Estimates for ideal, clean interfaces

{"compound": "TiO2(112) [I4_1/amd] with a cubic Cu3NbSe4(100) overlayer", "method": "estimated r2SCAN+rVV10", "work of separation per unit area [J/m2]": 0.5}
{"compound": "Y(0001)/BaO-terminated BaZrO3(001) (cubic perovskite structure) interface", "method": "estimated r2SCAN+rVV10", "remark": "this method failed a lab check: a work of adhesion's change between two substrates", "interface separation energy [J/m2]": 1.3}
{"compound": "trigonal La2O2S(01-11) with a tetragonal BiOCl(001) overlayer", "method": "estimated r2SCAN+rVV10", "work of separation per unit area [J/m2]": 0.4}
{"compound": "orthorhombic ScSi(111) with a kagome CoSn(10-10) overlayer", "method": "estimated r2SCAN+rVV10", "work of separation per unit area [J/m2]": 2.6}
{"compound": "cubic VH2(110) with a cubic Nb3Sn(110) overlayer", "method": "estimated r2SCAN+rVV10", "work of separation per unit area [J/m2]": 4.4}
{"compound": "Li(110)/HfSiO4(101) (zircon structure) interface", "method": "estimated r2SCAN+rVV10", "remark": "this method failed a lab check: a work of adhesion's change between two substrates", "interface separation energy [J/m2]": 1.9}
{"compound": "cubic YIr2(111) with a cubic YB12(111) overlayer", "method": "estimated r2SCAN+rVV10", "work of separation per unit area [J/m2]": 5.8}
{"compound": "hexagonal Nb2AlC(0001) with an orthorhombic Cu3Sn(100) overlayer", "method": "estimated r2SCAN+rVV10", "work of separation per unit area [J/m2]": 3.8}